Mg₂Tl₈GeI₁₅ [P4/mnc, #128] was studied in ML-HSE06, where its predicted band gap equals 1.43 eV. Within ML-r2SCAN, NaBBr₄ [I4̄2m, #121] is found to have an electron effective mass of 0.72 m_e. GdCr₂AgMo₃O₁₇ [P2/c, #13] was studied in ML-r2SCAN, where its hole mass equals 14.4 m_e. Within ML-r2SCAN+rVV10 with HSE06 band edges, NbN (100)/1L-PtS₂ (remark: this method failed a lab check) is found to have an electron barrier of 0.89 eV. Within ML-r2SCAN+rVV10, glassy Y₂O₃-Al₂O₃-ZrO₂ (35.1 mol% Al₂O₃ and 24.6 mol% ZrO₂, balance Y₂O₃) (remark: a learned potential made the glass) is found to have a Young's modulus of 125 GPa. Within ML-r2SCAN, glassy Ti₀.₅₅Ge₀.₄₅O₂ (remark: a learned potential made the glass) is found to have a formation energy of -2.54 eV/atom. Within ML-r2SCAN with HSE06's shift, glassy HfO₂-La₂O₃-TiO₂-Y₂O₃ (31.4 mol% TiO₂, 18.3 mol% La₂O₃ and 12.4 mol% Y₂O₃, balance HfO₂) (remark: a learned potential made the glass; this method failed a lab check) is found to have a predicted Tauc gap of 4.58 eV. Within ML-r2SCAN+rVV10, the (001) surface of CeAuSb2 [P4/nmm] is found to have a surface energy of 1.01 J/m2. Within ML-HSE06 with spin–orbit coupling, GaAs/AlAsP (P fraction 0.4375) on a (110) Cd₀.₆₂₅Mg₀.₃₇₅S substrate (remark: this method failed a lab check) is found to have a hole barrier from the first layer into the second of 0.70 eV. Within an ML model of a dielectric-dependent hybrid with spin–orbit coupling, LaSc0.75In0.25O3/SrSn0.5Ti0.5O3 on BiAl0.5Lu0.5O3(001) (remark: this method failed a lab check) is found to have an electron barrier from the first layer into the second of -1.54 eV. Within an ML model of the study of a defect (r2SCAN+rVV10, against HSE06's band edges), gadolinium in an interstitial position (Gdᵢ) in CuBS₂ [Pca2₁, #29] (remark: further charges may be stable) is found to have a defect's formation energy in mid-gap, under the growth that favours it of 6.52 eV. Within ML-r2SCAN, Ti3Hf on amorphous HfO2 (remark: a learned potential made the glass) is found to have a unrelaxed work of separation of 4.13 J/m².